Properties predicted by machine learning for real and hypothetical materials (not calculations).

With ML-HSE06 on a learned potential's paths, we obtain for migration of the S vacancy in rhombohedral Y6Sr7SF30 in R-3, no. 148 (ion charge: 1, path: the easiest) a migration barrier of 1.7 eV. Calculations on O migration by the vacancy mechanism in CuMgO2 in Cmmm (path: the easiest) with ML-r2SCAN on a learned potential's paths yield a migration barrier of 1.2 eV. With ML-r2SCAN on a learned potential's paths, we obtain for Ga migration by the vacancy mechanism in Ga8PAs7 in F-43m (charge: 3, path: the easiest) a migration barrier of 2.1 eV. Calculations on N hopping between interstitial positions in tetragonal titanium molybdenum nitride Ti4MoN4 in I4/m, no. 87 (path: the easiest) with ML-r2SCAN on a learned potential's paths yield a migration barrier of 2.0 eV. Calculations on Co migration by the vacancy mechanism in TaCo3 in P63/mmc (path: the easiest) with ML-r2SCAN on a learned potential's paths yield a migration barrier of 1.6 eV. With ML-r2SCAN on a learned potential's paths, we obtain for Mg hopping between interstitial positions in B3 MgS (ion charge: 2, path: the easiest) a migration barrier of 1.0 eV. Calculations on Ag hopping between interstitial positions in triclinic Ag3Ga7Mg6Se12S6 in P-1, no. 2 (ion charge: 1, path: the easiest) with ML-r2SCAN+rVV10 on a learned potential's paths yield a migration barrier of 0.2 eV. With ML-r2SCAN on a learned potential's paths, we obtain for Ag hopping between interstitial positions in monoclinic silver palladium niobium oxide AgPdNbO4 in C2, no. 5 (ion charge: 2, path: the easiest) a migration barrier of 0.2 eV.